Estimates, from a fitted model

Columns: ML-estimated bandgap [electron volts]; ML-estimated coefficient of thermal conductivity [W/(m K)]; ML-estimated highest phonon frequency [cm-1]; ML-estimated formation enthalpy [eV/atom]
In0.4Ga0.6As0.3P0.7 | 1.77 7.7 364 -0.43
V2Hg4O9 [P21, no. 4] | 2.64 1.45 896 -1.4
DyBiW2O9 | 3.28 1.45 931 -2.4
Li0.15Tl0.85BS3 | 2.41 0.94 980 -0.46
LaCoSO | 0.98 2.67 479 -2.2
Na2SnHgS4 | 2.37 1.29 376 -0.79
GaTe0.6Se0.4Br7 [Pc, no. 7] | 2.52 0.52 288 -0.61
YN0.96C0.04 | 1.73 11.3 297 -1.9
InP0.9Sb0.1 | 1.12 14.0 324 -0.32
Sm2SiFe2O8 | 2.37 3.04 898 -2.9
Cs2AgBi0.26Sb0.74Br6 | 2.14 0.350 189 -1.2
Cs2.55Rb0.45Sb2Cl9 | 2.94 0.366 310 -1.6
SiCu0.98Ag0.02W0.028O3 | 3.31 4.68 1072 -2.2
Ba3Sb0.12P2.88ClO10 | 6.14 1.64 1150 -3.1
Br4LaRb | 5.32 0.70 165 -2.2
Al0.3Ga0.7CuTe2 | 1.46 3.85 306 -0.39
GePb0.85Ba0.15S3 | 2.42 0.72 436 -0.61
BaGa2GeO6 [R3, no. 146] | 4.64 2.69 848 -2.4
CsBa0.09Sn0.91I3 | 1.36 0.347 96.4 -1.1
Rb4Ge(AsSe3)4 | 1.62 0.63 316 -0.59
Zr0.05Hf0.95O2 | 5.62 6.2 769 -3.9
Al0.75BiGa0.25 | 0.34 7.6 311 -0.05
Yb0.4Lu0.6VO4 | 3.62 4.80 939 -3.2
ScCuCa0.0288Ba0.0012O2 | 3.95 5.5 712 -2.7
MgAg2SnS4 | 2.17 0.90 369 -0.65
Cs3La0.99Ce0.01P2O8 | 7.00 1.24 1086 -2.9
CsCuI3 | 1.45 0.415 164 -0.9
HfPdSe4 | 0.73 4.63 261 -0.9
Gd3AsO7 | 5.03 1.75 830 -3.2
Fe2Si2MoO10 [P21/c] | 2.38 3.77 1107 -2.3
Cs2PbGeCl6 | 2.71 0.470 285 -1.6
K3V2GaO8 | 3.44 1.89 953 -2.4